Learned estimates of DFT results for real and hypothetical materials (not calculations):

Calculations on P-3m1 Ti2O(0001) on Im-3m Ta(110) with ML-r²SCAN+rVV10 (remark: this method failed a lab check) yield an ideal work of separation of 4.74 J m⁻². With ML-r²SCAN+rVV10, we obtain for TiO2 (112) [I41/amd] on cubic TaN (100) (remark: this method failed a lab check) an ideal work of separation of 1.98 J m⁻². Calculations on ZnAl2Se4 (100) on InGa3N4 (010) [wurtzite (11-20)] with ML-r²SCAN+rVV10 (remark: this method failed a lab check) yield an ideal work of separation of 0.37 J m⁻². Calculations on TaB2 (10-11) on ScAl3N4 (010) [wurtzite (11-20)] with ML-r²SCAN+rVV10 (remark: this method failed a lab check) yield an ideal work of separation of 1.83 J m⁻².